crystal	symmetry	case	method	remark	result
(10-2)-oriented KNa2Sc2TiSe6 surface	P-1	-	ML-r²SCAN	-	F adsorption energy (r2SCAN) -1.5 eV
(101)-oriented ScCoGe surface	Pnma	-	ML-r²SCAN	-	N adsorption energy (r2SCAN) -1.2 eV
AlZrSbO6	P1	-	ML-r²SCAN	without LO-TO splitting	ω_max(Γ) 793 1/cm
Se impurity in Al at T = 650 K	-	-	ML-r²SCAN	-	grain boundary segregation free energy -0.9 eV
B0.6Si0.4O0.94N0.506 glass	-	-	ML-r2SCAN+rVV10	a learned potential made the glass	E 74 GPa
Ge25Sb14Te61 glass	-	-	ML-r2SCAN+rVV10	a learned potential made the glass	E 23 GPa
AgCrS2	R3m	point defect V(S), in the growth that favours it most	ML-r2SCAN+rVV10 with HSE06 band edges	further charges may be stable	midgap formation energy 1.8 eV
Mo7W	Pm-3	-	ML-r²SCAN	-	r2SCAN plasma frequency 6.3 eV